Estimated by a model fitted to DFT

* tetragonal InGaAs2(001) [zincblende (100)] with a tetragonal BaMoO4(001) overlayer: ML-r2SCAN+rVV10 W_sep 0.74 J m⁻²
* tetragonal GeO2(100) with a tetragonal Cu2HgGeS4(001) overlayer: ML-r2SCAN+rVV10 W_sep 0.33 J m⁻²
* monoclinic NbSb2(10-1) with a cubic Fe(110) overlayer: ML-r2SCAN+rVV10 W_sep 2.4 J m⁻²
* rhombohedral SmSI(0001) with an orthorhombic NiB(111) overlayer: ML-r2SCAN+rVV10 (remark: this method failed a lab check: work of separation) W_sep 0.27 J m⁻²
* P63/mmc Cd(10-10) on Fm-3m ZrC(100): ML-r2SCAN+rVV10 W_sep 1.59 J m⁻²
* orthorhombic SrSi6N8(110) with an orthorhombic Ag3Sn(001) overlayer: ML-r2SCAN+rVV10 (remark: this method failed a lab check: work of separation) W_sep 1.72 J m⁻²
* cubic PdCu3(100) with a rhombohedral Ni3Se2(10-11) overlayer: ML-r2SCAN+rVV10 W_sep 1.96 J m⁻²
* cubic IrP3(100) with an orthorhombic FeB(001) overlayer: ML-r2SCAN+rVV10 (remark: this method failed a lab check: work of separation) W_sep 2.73 J m⁻²
* RuAl(110) on CaCO3(10−14) (calcite structure): ML-r2SCAN+rVV10 (remark: this method failed a lab check: a work of adhesion's change between two substrates) W_sep 0.7 J m⁻²
* monoclinic BaBiO3(010) with a tetragonal CuAlTe2(001) overlayer: ML-r2SCAN+rVV10 W_sep 0.89 J m⁻²
* P213 RhSi(100) on Cmcm ZrSi2(010): ML-r2SCAN+rVV10 W_sep 3.15 J m⁻²
* hexagonal WS2(0001) with a trigonal CaO2H2(0001) overlayer: ML-r2SCAN+rVV10 W_sep 0.27 J m⁻²